Surrogate-model predictions

compound & functional & remark & work of separation (WoS) [J/m²] \\
\hline
YF₃(101) on top of CdBr₂(0001) [4H polytype] & ML-predicted r2SCAN+rVV10 & - & 0.23 \\
NbIr(100) on top of ZnCN₂(110) & ML-predicted r2SCAN+rVV10 & this method failed a lab check: work of separation & 1.59 \\